The following values are all machine-learning estimates of the named functional's results, rather than calculations or measurements. Some random noise has been added.

When the Pt interstitial trapped by a vacancy with one Sn on neighbouring lattice sites in silicon is treated with estimated HSE06, the interstitial binding energy (relative to the existing neutral cluster and a distant neutral interstitial, positive if bound) is about 3.9 eV.
Applied to the Cu_i defect at the Si(001) face beneath a layer of WC (WC type) (remark: an idealized interface), estimated r2SCAN gives the interfacial segregation energy as -1.0 eV.
Going by estimated r2SCAN+rVV10, the work of separation (relaxed separated slabs minus the joined interface, per unit area, with the impurity on its preferred side) for rutile-type GeO2(101) covered first with 14.1 atoms/nm² of H and then with Ag(111) (remark: this method failed a lab check: a work of adhesion's change between two substrates) should be about 0.8 J/m2.
In the estimated HSE06 description of the dopant-decorated vacancy B4V in silicon with the C interstitial attached (remark: all defects neutral), the interstitial-to-cluster binding energy is about 2.69 eV.
The estimated HSE06 prediction for the neutral complex binding energy of substitutional Te on the As site and Nb substituting for Al side by side in AlAs is 0.23 eV.
Applied to the NiAl(110)/C40-type VSi2(11-21) interface after the addition of 8.6e14 Si atoms per square centimetre (remark: this method has passed no lab check, and failed one on pairs that react), estimated r2SCAN+rVV10 gives the work of adhesion (energy per area to part the interface into relaxed surfaces, leaving the impurity where the energy is lower) as about 2.20 J/m².
The short answer is that the estimated HSE06 attachment energy (one extra neutral interstitial joining a neutral cluster, positive if bound) for the Cl interstitial attached to the B4V complex in Si is about 5.1 eV.
The estimated HSE06 prediction for the neutral binding energy (referenced to the two isolated neutral defects, positive if pairing is favoured) of a complex of As at a site normally held by O and a single Zn interstitial at nearest-neighbour separation in α-quartz SiO2 is 4.8 eV.
